* orthorhombic Be1 O3 Zn2 (No. 44), fluorine replacing oxygen (FO), at the chemical potential limit most favorable to the defect: ML-r2SCAN with HSE06 band edges (remark: further charges may be stable) defect formation energy at mid-gap -0.39 eV
* trigonal barium antimonate (BaSb2O6) (No. 162), interstitial hydrogen (H_{i}), at the chemical potential limit most favorable to the defect: ML-r2SCAN with HSE06 band edges (remark: further charges may be stable) defect formation energy at mid-gap -0.06 eV
* CuHg2InTe4 (Pmn21), In vacancy, in the growth that favours it most: ML-r2SCAN with HSE06 band edges (remark: further charges may be stable) defect formation energy at mid-gap 1.46 eV
* rhombohedral B2 Ba2 Mg1 O6 (No. 166), aluminum replacing magnesium (AlMg), at the chemical potential limit most favorable to the defect: ML-r2SCAN with HSE06 band edges (remark: further charges may be stable) defect formation energy at mid-gap 0.46 eV
* hexagonal O9 Sr4 Ta2 (No. 176), lanthanum replacing strontium (LaSr), at the chemical potential limit most favorable to the defect: ML-r2SCAN with HSE06 band edges (remark: further charges may be stable) defect formation energy at mid-gap -1.27 eV
* tetragonal Be1 Cd4 S5 (No. 82), interstitial calcium (Ca_{i}), at the chemical potential limit most favorable to the defect: ML-r2SCAN with HSE06 band edges (remark: further charges may be stable) defect formation energy at mid-gap 1.46 eV
* orthorhombic Ce4 In3 Rh1 Se8 (No. 17), antisite indium on the cerium sublattice (InCe), at the chemical potential limit most favorable to the defect: ML-r2SCAN+rVV10 with HSE06 band edges (remark: further charges may be stable) defect formation energy at mid-gap 0.69 eV
* AgCdInS3 (Cm), Os on S's site, in the growth that favours it most: ML-r2SCAN+rVV10 with HSE06 band edges (remark: further charges may be stable) defect formation energy at mid-gap 4.35 eV
* orthorhombic strontium orthoborate (Sr3(BO3)2) (No. 58), interstitial hydrogen (H_{i}): an ML model of the study of a defect (r2SCAN, against HSE06's band edges) (remark: further charges may be stable) ΔEf of the defect at midgap under optimal growth conditions for its formation 1.41 eV
* tetragonal Co2 Ge1 Te1 Ti2 (No. 115), manganese replacing titanium (MnTi), at the chemical potential limit most favorable to the defect: ML-r2SCAN with HSE06 band edges (remark: further charges may be stable) defect formation energy at mid-gap 0.71 eV
* monoclinic Ge1 I8 In2 (No. 12), vanadium replacing indium: an ML model of the study of a defect (r2SCAN+rVV10, against HSE06's band edges, with one trapped carrier's self-interaction removed) (remark: further charges may be stable) ΔEf of the defect at midgap under optimal growth conditions for its formation 0.65 eV
* AgScSe2 (P-3m1), La on Ag's site, in the growth that favours it most: ML-r2SCAN with HSE06 band edges (remark: further charges may be stable) defect formation energy at mid-gap 1.87 eV
* orthorhombic ordered W0.5Mo0.5Se2 (No. 35), niobium replacing tungsten (NbW), at the chemical potential limit most favorable to the defect: ML-r2SCAN+rVV10 with HSE06 band edges (remark: further charges may be stable) defect formation energy at mid-gap -0.42 eV
* monoclinic Ba1 C2 Cd1 O6 (No. 11), cadmium self-interstitial (Cd_{i}), at the chemical potential limit most favorable to the defect: ML-r2SCAN with HSE06 band edges (remark: further charges may be stable) defect formation energy at mid-gap 3.05 eV
* Cu6Zn3Sn3Se4S8 (Cm), Mn on Cu's site: an ML model of the study of a defect (r2SCAN, against HSE06's band edges) (remark: further charges may be stable) ΔEf of the defect at midgap under optimal growth conditions for its formation 0.31 eV
* SrSc2SiO6 (Pnma), interstitial K: an ML model of the study of a defect (r2SCAN, against HSE06's band edges) (remark: further charges may be stable) ΔEf of the defect at midgap under optimal growth conditions for its formation 5.22 eV